Estimates from a network trained on simulations for possibly hypothetical materials (not first-principles results)

Calculations on C₁₃In₁₃F₃N₂O₂ (space group P1̄) with ML-HSE yield an estimated band-gap energy of 0.04 eV.
Calculations on AlNb3Sb5 (space group P6/mmm) with ML-r²SCAN yield a shear modulus μ of 46.7 GPa.
Calculations on Ti₅V₆O₁₆ (space group R3̄m) with ML-r²SCAN+U yield a bulk elastic modulus of 174 GPa.
Calculations on C2/c Y2SiO5(10-1) on P-3m1 CaCd2Sb2(01-11), fit 2 with ML-r²SCAN+rVV10 with HSE06 band edges yield a valence-band offset (film minus the substrate) of -4.38 eV.